Neural-network predictions for materials that may not exist.

When Ag2AlInO4 (P-3m1) is calculated with ML-r2SCAN shifted to the HSE06 gap, the onset of direct absorption at 10 per μm is 4.08 eV.

When La12Al7Cr3Cd2Te24 (Cm) is calculated with ML-r2SCAN+rVV10, the spin polarisation of current is -11 %.

We ran ML-r2SCAN+rVV10 on Cs2HfSe3 (C2/m) and found that its vibrational free energy (1000 K) is -544 meV/atom.

When Ca9Te2PdAu6 (P4/mmm) is calculated with ML-DFT-r2SCAN, the width of hyperbolic range is 0.000 eV.

When Ga3FeCu4F20 (Cm) is calculated with ML-r2SCAN+U shifted to the HSE06 gap, the birefringence at long wavelengths is 0.039.

We ran ML-r2SCAN+U on Na2NiGeO4 (Pmn21) (at a temperature of 300 K) and found that its frequency below which heat is carried (50%) is 62.8 cm-1.

When LiAlSi (F-43m) is calculated with ML-DFT-r2SCAN, the largest longitudinal g is 24 mV m/N.

We ran ML-DFT-r2SCAN on MnCuNi2 (P4/mmm) and found that its interband ε2 (1.25 eV) is 23.4.

When AlN (000-1) with a TaIr overlayer is calculated with ML-r2SCAN with HSE06 band edges (remark: this method failed a lab check), the hole barrier is 3.43 eV.

We ran ML-r2SCAN+rVV10 shifted to the HSE06 gap on C10H10F2O6 (P-1) and found that its efficiency of an ideal solar cell 0.5 μm thick by direct absorption is 0.0 %.

We ran ML-DFT-r2SCAN on TiMnCuIr (F-43m) and found that its interband ε2 (0.5 eV) is 48.

We ran ML-DFT-r2SCAN on Y2In3CoIrOs2 (Cmm2) and found that its Young's modulus is 137 GPa.

When a C2/m Ni3Sn4 (20-1)/Cmc21 Ca3Ti2O7 (100) Schottky contact is calculated with ML-r2SCAN+rVV10 with HSE06 band edges (remark: this method failed a lab check), the hole barrier is 3.45 eV.

We ran ML-r2SCAN+rVV10 shifted to the HSE06 gap on C18H38Cl4MoO4Zn2 (P-1) and found that its refractive index at 589 nm is 1.74.

When Ta2N (P4/nmm) is calculated with ML-r2SCAN+rVV10, the permittivity at 633 nm (ε1) is 0.4.

When Sc3Cr6In3Ge2Se19 (P3m1) is calculated with ML-DFT-r2SCAN, the log moment slope with log volume is 0.32.

We ran ML-DFT-HSE06 on C10H11Br3O (P1) and found that its predicted band gap with spin-orbit coupling is 4.36 eV.

When NaLaTe2 (R-3m) is calculated with ML-r2SCAN+rVV10, the predicted band gap with spin-orbit coupling is 1.52 eV.

When Sr4AlGaSn6Pd8 (P-31m) is calculated with ML-DFT-r2SCAN, the rms Fermi velocity is 6.10 ×10⁵ m/s.

When MnCo4Al5 (P4/mmm) is calculated with ML-DFT-r2SCAN, the reflectance (650 nm) is 50.0 %.

We ran ML-DFT-HSE06 on aluminum incorporated on the silicon sublattice (Al(Si)) in CdSiAs2 (I-42d) (remark: further charges may be stable) and found that its transition level below conduction band (0/-1) is 1.41 eV.

We ran ML-r2SCAN+rVV10 shifted to the HSE06 gap on C10H28BrN5O11S (C2) and found that its birefringence at 589 nm is 0.091.

We ran ML-r2SCAN+U on Na5Fe7O12 (P2/m) and found that its net magnetic moment is 0.002 μB per atom.

When La12Tc3Mo3C9N7 (P3121) is calculated with ML-DFT-r2SCAN, the interband ε2 (1 eV) is 22.1.